The numbers that follow are not calculations or measurements: all are machine-learned estimates of what the specified method would give. Some random noise has been added.

Note on the CoAl (110)/Hf-terminated aluminium diboride-type HfB₂ (0001) boundary decorated with hydrogen at a coverage of 1/4 ML (remark: not checked against measurements): relaxed work of adhesion with ML-estimated DFT-r2SCAN is about 3.4 J/m2.
Q: What is the ML-estimated r2SCAN+rVV10 work of separation for the interface between In (101) and tungsten carbide-type MoC (101̄1) containing a sheet density of 7.3e14 oxygen atoms per cm² (remark: this method has passed no lab check, and failed one on pairs that react)? A: 1.15 J/m2.
Our ML-estimated DFT-r2SCAN estimate of the work of separation (relaxed, with the impurity staying on whichever surface gives the lower energy) for AgMg (110) on rutile-type IrO₂ (100) with chromium at 0.25 monolayer coverage where the two meet (remark: not checked against measurements) is 3.0 J/m2.
In this work, the relaxed separation work (lower of the values for leaving the impurity on the film or on the substrate) for NiAl (110) on Y-terminated aluminium diboride-type YB₂ (112̄1) with 11.8 titanium atoms per square nanometre trapped beneath the film (remark: not checked against measurements) at the ML-estimated DFT-r2SCAN level is 2.9 J/m2.
Within ML-estimated DFT-r2SCAN, the work of separation (relaxed, with the impurity staying on whichever surface gives the lower energy) for the Mg (0001)/CrB-type YSi (010) junction incorporating an amount of oxygen equivalent to 0.55 ML (remark: not checked against measurements) comes to 1.5 J/m2.
Method: ML-estimated DFT-r2SCAN; property: film-substrate work of separation (including relaxation, with the impurity remaining on the surface where it is more stable); structure: delafossite-type PdCoO₂ (011̄2) coated with Au (111), with magnesium at an areal density of 10.4 nm^-2 at the boundary (remark: not checked against measurements); value: 2.6 J/m2.
In ML-estimated DFT-r2SCAN, the work of separation associated with the TiN (001)/α-MoB-type WB (112) interface with aluminum impurities at 2.6e14 cm⁻² (remark: not checked against measurements) is 0.8 J/m2.
This section concerns Ag (111) on tugarinovite-type MoO₂ (1̄01) with hydrogen impurities at 1.3e15 cm⁻² where the two meet (remark: this method has passed no lab check, and failed one on pairs that react), whose relaxed separation work in ML-estimated r2SCAN+rVV10 is 0.5 J/m2.
Within ML-estimated DFT-r2SCAN, the relaxed work of separation for La (111) in contact with rock salt-type HfC (001) across an interface containing a sheet density of 1.3e15 carbon atoms per cm² (remark: not checked against measurements) comes to 0.9 J/m2.
With the ML-estimated r2SCAN+rVV10 functional, the interfacial work of separation (both surfaces relaxed, impurity retained by the one that binds it more strongly) for Ga (010)/CrB-type TaB (111) with 1.00 ML of titanium between film and substrate (remark: this method has passed no lab check, and failed one on pairs that react) works out to 3.91 J/m2.
With the ML-estimated DFT-r2SCAN functional, the relaxed separation work for NiAl (110) bonded to fluorite-type CoSi₂ (111) with sulfur at a dose of 1.0e15 cm^-2 in between (remark: not checked against measurements) works out to about 0.9 J/m2.
